Rough figures, taken from calculations and perturbed at random

| formula | space group | case | functional | remark | result |
|---|---|---|---|---|---|
| quartz-type GeO₂ | - | Y_Ge-Hf_Ge associate | approximate hybrid DFT (HSE06) | the host may rearrange around Hf_Ge–Y_Ge(+1); a lower state of Hf_Ge–Y_Ge(+1) may be missing; Y_Ge can rearrange into a lower defect; the host may rearrange around Y_Ge(+1) | Eb (isolated defects minus complex) for (Hf_Ge–Y_Ge)⁺¹ from Hf_Ge⁰ + Y_Ge⁺¹ 0.43 eV |
| monoclinic HfO₂ | - | Fᵢ-N_O associate | approximate hybrid DFT (HSE06) | N_O–F_i(+3) can rearrange into a lower defect; the host may rearrange around N_O–F_i(+3); N_O–F_i(+2) can rearrange into a lower defect; the host may rearrange around N_O–F_i(+2); N_O–F_i can rearrange into a lower defect | (+2/+3) triple donor level above the valence band 1.32 eV |
| monoclinic O₂Zr | - | Sr_Zr-Ga_Zr associate | approximate hybrid DFT (HSE06) | the host may rearrange around Ga_Zr–Sr_Zr(0); the host may rearrange around Sr_Zr(0) | Eb (isolated defects minus complex) for (Ga_Zr–Sr_Zr)⁰ from Ga_Zr⁰ + Sr_Zr⁰ 1.39 eV |
| alpha-quartz O₂Si | P3₂21, trigonal | Cuᵢ-N_O associate | approximate hybrid DFT (HSE06) | - | Eb (isolated defects minus complex) for neutral defects 4.86 eV |
| cubic In₂O₃ | - | Zn_In-Sn_In associate | approximate hybrid DFT (HSE06) | - | Eb (isolated defects minus complex) for (Sn_In–Zn_In)⁰ from Sn_In⁺¹ + Zn_In⁻¹ 0.24 eV |
| 2H-WSe2 | P63/mmc | N on Se's site next to a vacancy of Se | approximate hybrid DFT (HSE06) | N_Se–v_Se(-2) has its parts in two layers | Eb (isolated defects minus complex) for (N_Se–V_Se)⁻² from N_Se⁻¹ + V_Se⁻¹ 0.08 eV |
| alpha-Al₂O₃ | R3̄c, rhombohedral | V_Al-N_O associate | approximate hybrid DFT (HSE06) | N_O–v_Al can rearrange into a lower defect; v_Al can rearrange into a lower defect | Eb (isolated defects minus complex) for (N_O–V_Al)⁻³ from N_O⁰ + V_Al⁻³ 0.32 eV |
| garnet Al₅O₁₂Y₃ | - | migration of the Ag interstitial, singly positive | approximate hybrid DFT (HSE06) | - | 3D migration energy barrier Em 0.36 eV |
| wurtzite GaN | P63mc | Be on Ga's site next to Ca on Ga's site | approximate hybrid DFT (HSE06) | - | Eb (isolated defects minus complex) for n-type limit, EF = Ec -0.73 eV |
| HfZrO4 | Pc | Si on Hf's site next to a vacancy of O, an ordered alloy | approximate hybrid DFT (HSE06) | - | Eb (isolated defects minus complex) for Fermi level at the host's own trapped hole's level 0.66 eV |
| β-Ga2O3 | C2/m | Ca on Ga's site next to Fe on Ga's site | approximate hybrid DFT (HSE06) | - | Eb (isolated defects minus complex) for neutral defects 0.91 eV |
| 2H-MoS2 | P63/mmc | F on S's site next to O on S's site | approximate hybrid DFT (HSE06) | - | (0/+1) donor level below the conduction band 0.57 eV |